Calculated results with some random noise added

Q: What does approximate HSE06 give for the Ga-O pair (Ga_Al–Oᵢ) in alpha-Al₂O₃ [R3̄c, rhombohedral]?
A: The Eb ((Ga_Al–Oᵢ)[2−] formed from Ga_Al[0] + Oᵢ[2−], > 0 is attractive) is 0.45 eV.

Task: estimate the approximate HSE06 result for the C-S pair (C_Si–S_C) in 4H-SiC (remark: C_Si–S_C can rearrange into a lower defect).
Answer: Eb (Fermi energy at the conduction band edge, > 0 is attractive) 2.18 eV

Q: What does approximate HSE06 give for the H-N pair (Hᵢ–Nᵢ) in w-AlN?
A: The Eb ((Hᵢ–Nᵢ)[2+] formed from Hᵢ[+] + Nᵢ[+], > 0 is attractive) is -0.28 eV.

Task: estimate the approximate HSE06 result for the C-N pair (C_O–N_O) in monoclinic ZrO₂ [P2₁/c, monoclinic] (remark: a level of C_O–N_O may be missing).
Answer: Eb ((C_O–N_O)[3−] formed from C_O[2−] + N_O[−], > 0 is attractive) -0.3 eV